# Approximate values from a learned model for known or invented materials (not first-principles results)

ML-r²SCAN+rVV10 shifted to the HSE06 gap gives C11H13Cl2N3OZr [#2] a birefringence at long wavelengths of 0.260.
ML-r²SCAN+rVV10 with HSE06 band edges predicts that O_Se in Sb2TeSe2 [#160] (at the defect's most favorable μ limit) (remark: further charges may be stable) has a formation energy with Fermi level at valence band top (charge +1) of 1.44 eV.
ML-r²SCAN gives Sr2Rh15Pd2 [R-3m] a resistivity times mean free path of 10.9 ×10⁻¹⁶ Ω m².
ML-r²SCAN+U+rVV10 shifted to the HSE06 gap predicts that AgSr5Br12 [C2/m] has a birefringence at long wavelengths of 0.191.
ML-r²SCAN+rVV10 gives MoSe2O5 [R-3] a distance to the next conduction band of its spin of 0.17 eV.
ML-r²SCAN+rVV10 predicts that fluorite ThO2(110) on tetragonal ZrO2(100) has an interface dipole of -1.39 eV.
ML-r²SCAN+rVV10 predicts that a (010)-oriented surface of Be2CuP2N5 [#20] (from the bulk band edges) has an electron affinity of 2.66 eV.
ML-r²SCAN+rVV10 predicts that C5H6MgO4 [#13] has a net magnetic moment of 0.000 μB/atom.
ML-r²SCAN gives CaTiTeO6 [P-31c] an elastic constant (C12) of 121 GPa.
ML-r²SCAN predicts that Mo2SrMgO8 [#223] has a birefringence of 0.000.
ML-r²SCAN gives Fe3Co2Si3Ni4 [C2/m] a net magnetic moment of 0.996 μB/atom.
ML-r²SCAN+rVV10 gives monoclinic Pt3Si(11-1) on hexagonal V2AlC(0001) a contact potential of 0.48 eV.
ML-r²SCAN gives PtCu4TiZrHf [#24] a net magnetic moment of 0.001 μB/atom.
ML-r²SCAN gives Sc9Ge2Sb4Te3 [#42] a width of hyperbolic range of 0.000 eV.
ML-r²SCAN predicts that Au5Pd8SnNb [#164] has a mean sound speed of 1.94 km/s.
ML-r²SCAN gives MnAl3O7 [#1] an elastic constant (C13) of 125 GPa.
ML-r²SCAN+U gives Ag6VMn9NdAs12O45 [#2] a distance to the next conduction band of its spin of 0.23 eV.
ML-r²SCAN predicts that In4CuPt5 [#65] (remark: probably metallic, and in good metals electrons carry most of the heat) has a minimum lattice thermal conductivity of 0.659 W/(m K).
ML-r²SCAN with HSE06 band edges predicts that C_O in CaMoO4 [#63] (at the defect's most favorable μ limit) (remark: further charges may be stable) has a formation energy with Fermi level at valence band top (charge +2) of -0.64 eV.
ML-r²SCAN predicts that BeNb2Si [#11] has a states at Fermi level of 0.247 per eV per atom.
ML-r²SCAN+U gives CuZnK2F6 [#225] a Curie Weiss temperature of -4 K.
ML-r²SCAN gives La2TlSbO6 [#14] an estimated least direct gap slope with log volume of 2.74 eV.
ML-r²SCAN with spin–orbit coupling gives CsBS2 [C2/c] a valence spin splitting coefficient α of 0.0000 eV Å.
ML-r²SCAN+rVV10 gives PrNaP2S6 [#14] a widest phonon gap of 112 cm-1.
ML-r²SCAN predicts that Ba4N2Se [#63] has a density of 5.44 g/cm³.
ML-r²SCAN+rVV10 gives TaAg3S4 [#62] (T/K = 300) a lattice thermal conductivity in 100 nm grains of 0.372 W/(m K).
ML-r²SCAN predicts that Hf6As2Te [#12] has a daylight through a 10 nm film of 24.7 %.
ML-r²SCAN predicts that Ti6PtAs [P-1] has a highest plasma frequency of 2.33 eV.
ML-r²SCAN gives TaNi8Ga2 [C2/m] an estimated band gap with spin-orbit coupling of 0.00 eV.
ML-r²SCAN gives FeTe4Si2In [#123] a resistivity times mean free path of 49.5 ×10⁻¹⁶ Ω m².
ML-r²SCAN+U gives Ta4MgAs3O12 [P-1] an isochoric specific heat at 298 K of 0.328 J/(g K).
ML-r²SCAN, against HSE06's band edges gives Ni_Cu in Sn4Be5Cu4Li6SiS20 [#82] a defect's deepest level, from the nearer band edge of 0.95 eV.